K<sub>2</sub>BeBr<sub>4</sub> in Pnma, no. 62
functional: ML-r2SCAN
net magnetization: 0.00 μB/atom